Task: estimate the ML-r2SCAN with HSE06's shift result for amorphous Te43Nb30Ag23Al4 oxide (remark: a learned potential made the glass; this method failed a lab check).
Answer: estimated optical band gap E$_g$ from the Tauc plot 3.51 eV

Q: What does ML-r2SCAN with HSE06's shift give for Na$_{28.6}$Si$_{19}$O$_{52.4}$ glass (remark: a learned potential made the glass; this method failed a lab check)?
A: The estimated optical band gap E$_g$ from the Tauc plot is 4.96 eV.

Q: What does ML-r2SCAN with HSE06's shift give for Ti$_{15.6}$Ta$_{10.1}$Ba$_9$O$_{65.3}$ glass (remark: a learned potential made the glass; this method failed a lab check)?
A: The estimated optical band gap E$_g$ from the Tauc plot is 4.41 eV.

Task: estimate the ML-r2SCAN with HSE06's shift result for arsenic-selenium-sulfur glass (11 at.% As, 79 at.% Se and 10 at.% S) (remark: a learned potential made the glass; this method failed a lab check).
Answer: estimated optical band gap E$_g$ from the Tauc plot 1.52 eV